Estimated by a model fitted to DFT

ML-predicted r2SCAN+rVV10 run on Fe(110)/Sr₃As₄(010) stack (remark: this method failed a lab check: work of separation) finished: work of separation = 1.55 J/m^2
ML-predicted r2SCAN+rVV10 run on LiO(112̄0)/La₂Hf₂O₇(110) stack finished: work of separation = 0.97 J/m^2